Machine-learning estimates, not calculations

crystal  theory  remark  ideal work of separation [J m⁻²]
monoclinic ZrSe3(001)/fluorite CaF2(110)  surrogate r²SCAN+rVV10  -  0.32
P-6m2 NbN(10-10) on P42/mnm IrO2(110)  surrogate r²SCAN+rVV10  -  1.53
hexagonal TaB2(0001)/rhombohedral RbHoS2(0001)  surrogate r²SCAN+rVV10  this method failed a lab check: work of separation  0.42
Ta(110)/Pd2Si(11−21) interface  surrogate r²SCAN+rVV10  this method has passed no lab check, and failed one on pairs that react  4.04
P6/mmm HfB2(10-11) on Fd-3m HfW2(110)  surrogate r²SCAN+rVV10  -  4.96
P63/mmc Ti(10-10) on Cmcm LaRh(001)  surrogate r²SCAN+rVV10  -  3.16
monoclinic AlWO4(20-1)/tetragonal CuGaSe2(101)  surrogate r²SCAN+rVV10  -  0.82
I4/mmm WSi2(110) on I41md TaAs(103)  surrogate r²SCAN+rVV10  -  2.47